## CsHg2Br5 (P21/m)
ML-r2SCAN+rVV10 and r2SCAN results
strongest infrared line's intensity: 104 km/mol

## Mg2CdS3 (Cmc21)
ML-r2SCAN meta-GGA results
strongest infrared line's intensity: 419 km/mol

## KLu(CO3)2 (C2/c)
ML-r2SCAN meta-GGA results
strongest infrared line's intensity: 3173 km/mol

## Ba2GaV2O8(OH) (P21/m)
ML-r2SCAN+U and HSE06 results
strongest infrared line's intensity: 2211 km/mol

## AlO (P41212)
ML-r2SCAN meta-GGA results
strongest infrared line's intensity: 477 km/mol

## Au3AsO3 (R3c)
ML-r2SCAN meta-GGA results
strongest infrared line's intensity: 869 km/mol

## Sr2SnO4 (distrontium stannate) (I4/mmm)
ML-r2SCAN meta-GGA results
strongest infrared line's intensity: 1242 km/mol

## Mg2HfSnO6 (P21/c)
ML-r2SCAN meta-GGA results
strongest infrared line's intensity: 1084 km/mol